# A fitted model's guesses for possibly hypothetical materials (not first-principles results)

Calculations on a-(Sc2O3)0.521(Ta2O5)0.162(SiO2)0.291(La2O3)0.026 with ML-r2SCAN+rVV10 (remark: a learned potential made the glass) yield a formation energy of -3.49 eV/atom.
With ML-HSE06, we obtain for the (010) surface plane of double perovskite MgLa2TiO6 (from the bulk band edges) an ionization energy of 7.19 eV.